Approximate values: calculated results with some random noise added.

If you need the work of separation for a NbSe2(0001)/fcc Co(100) stack, approximate r²SCAN+rVV10 gives about 1.2 J m⁻².
In approximate r²SCAN+rVV10, the work of separation associated with a BaMoO4(001)/MoSe2(0001) stack is 0.09 J m⁻².
We consider a TbZn(100)/Nb3Sn(100) stack, for which the approximate r²SCAN+rVV10 work of separation is 3.01 J m⁻².
Note on a Bi(01-12)/Ca2Ta2O7(100) stack (remark: this method failed a lab check: work of separation): work of separation with approximate r²SCAN+rVV10 is about 0.3 J m⁻².
Note that the approximate r²SCAN+rVV10 work of separation for a Ta3B2(110)/YScO3(100) stack (remark: this method failed a lab check: work of separation) is 2.39 J m⁻².
If you need the work of separation for the LaOCl(001)–Ta(110) interface (remark: this method failed a lab check: a work of adhesion's change between two substrates), approximate r²SCAN+rVV10 gives about 0.69 J m⁻².
Our approximate r²SCAN+rVV10 estimate of the work of separation for an YGa2(10-11)/CaSe(100) stack (remark: this method failed a lab check: work of separation) is about 1.08 J m⁻².
Note that the approximate r²SCAN+rVV10 work of separation for a NbP(001)/LaPd3(100) stack is about 3.90 J m⁻².
The predicted work of separation for Ag(111) on TiC(110) (rock salt structure), using approximate r²SCAN+rVV10, is 2.44 J m⁻².
With approximate r²SCAN+rVV10, the work of separation for a Ni(100)/RuSi(100) stack (remark: this method failed a lab check: work of separation) is about 4.0 J m⁻².
What does approximate r²SCAN+rVV10 give for the work of separation of a FeAs2(010)/TeO3(01-12) stack? 2.8 J m⁻².
Within the approximate r²SCAN+rVV10 approximation, the work of separation for a NiSi(001)/YN(100) stack (remark: this method failed a lab check: work of separation) takes the value 1.59 J m⁻².
Approximate r²SCAN+rVV10 work of separation for I4/mmm WSi2(110) on P63mc ZnS(0001)A [4H polytype] (remark: this method failed a lab check: work of separation): 1.60 J m⁻².
In the approximate r²SCAN+rVV10 description of a BaAg2(011)/Nb2B3(010) stack, the work of separation is 2.0 J m⁻².
In the approximate r²SCAN+rVV10 description of a TaN(11-20) (P-6m2)/SiO2(101) (I-42d) stack (remark: this method failed a lab check: work of separation), the work of separation is 3.41 J m⁻².
As for a Ni2In3(0001)/Cr2AlC(0001) stack, the work of separation with approximate r²SCAN+rVV10 comes out at about 2.7 J m⁻².
